ML-r2SCAN+U predicts that CaEu₃Nb₄O₁₂ (space group Pm, #6) has a plasma frequency ωp of 1.56 eV.
ML-r2SCAN gives the N_H defect in H (space group Fd-3m, #227) (remark: further charges may be stable) a (+1/0) charge transition level above the VBM of 1.26 eV.